# Neural-network predictions for possibly hypothetical materials (not calculations)

Crystal  Method  Remark  Ideal work of separation (W_sep) [J m⁻²]
K (110) on tetragonal zirconia-type ZrO₂ (001)  ML-r2SCAN+rVV10  this method failed a lab check  0.57
Re (0001) on SrO (001)  ML-r2SCAN+rVV10  this method failed a lab check  1.00
Re (0001) on ZrSi (111)  ML-r2SCAN+rVV10  this method failed a lab check  4.05
Pd(111) on RhSi(001) (FeSi structure)  ML-r2SCAN+rVV10  this method failed a lab check  3.78
In (101) on Ti-terminated TiB₂ (0001)  ML-r2SCAN+rVV10  this method failed a lab check  3.25
Os (0001) on VC (110)  ML-r2SCAN+rVV10  this method failed a lab check  5.49
Fe (110) on MoSi₂ (001)  ML-r2SCAN+rVV10  this method failed a lab check  4.28
RuAl(110) on IrSi(011) (MnP structure)  ML-r2SCAN+rVV10  this method failed a lab check  3.78
CuAu(101) on CaZrO3(001) (orthorhombic perovskite structure)  ML-r2SCAN+rVV10  this method failed a lab check  1.02
Ni(111) on Si2N2O(010) (sinoite structure)  ML-r2SCAN+rVV10  this method failed a lab check  2.42
Cu₃Au (111) on BAs (110)  ML-r2SCAN+rVV10  this method failed a lab check  1.88
RuAl (110) on rutile-type GeO₂ (101)  ML-r2SCAN+rVV10  this method failed a lab check  2.19
W(110) on B-ended AlB2(0001) (aluminium diboride structure)  ML-r2SCAN+rVV10  this method failed a lab check  5.26
Fe (110) on C-terminated Ti₃AlC (001)  ML-r2SCAN+rVV10  this method failed a lab check  3.95
Zn (0001) on baddeleyite-type HfO₂ (001)  ML-r2SCAN+rVV10  this method failed a lab check  0.64
NiAl (110) on BAs (110)  ML-r2SCAN+rVV10  this method failed a lab check  1.90
Ta(110) on Ti-ended Ti5Si3(0001) (Mn5Si3 structure)  ML-r2SCAN+rVV10  this method failed a lab check  3.88
La (111) on Zr-terminated CaZrO₃ (010)  ML-r2SCAN+rVV10  this method failed a lab check  1.75
Cd (0001) on MoB₂ (01−12)  ML-r2SCAN+rVV10  this method failed a lab check  2.10
Ag (111) on B-terminated YB₂ (0001)  ML-r2SCAN+rVV10  this method failed a lab check  2.92
W (110) on YVO₄ (100)  ML-r2SCAN+rVV10  this method failed a lab check  1.44
Re(0001) on LaInO3(010) (orthorhombic perovskite structure)  ML-r2SCAN+rVV10  this method failed a lab check  2.56
TiN (001) on CuAlO₂ (01−12)  ML-r2SCAN+rVV10  this method failed a lab check  1.09
Li (110) on Li₃PO₄ (110)  ML-r2SCAN+rVV10  this method failed a lab check  0.51
NiAl (110) on CaWO₄ (001)  ML-r2SCAN+rVV10  this method failed a lab check  0.51
Cr (110) on PdCoO₂ (01−11)  ML-r2SCAN+rVV10  this method failed a lab check  3.60
Al (111) on polar orthorhombic hafnia-type ZrO₂ (210)  ML-r2SCAN+rVV10  this method failed a lab check  1.19
CuZn(110) on TiO2(100) (rutile structure)  ML-r2SCAN+rVV10  this method failed a lab check  0.62
Sb(0001) on ZrO2(111) (baddeleyite structure)  ML-r2SCAN+rVV10  this method failed a lab check  0.34
Cu (001) on Ti-terminated Ti₂GaC (0001)  ML-r2SCAN+rVV10  this method failed a lab check  4.29
Ta (110) on β-gallia-type Ga₂O₃ (010)  ML-r2SCAN+rVV10  this method failed a lab check  3.48
Ga (010) on MgAl₂O₄ (001)  ML-r2SCAN+rVV10  this method failed a lab check  0.42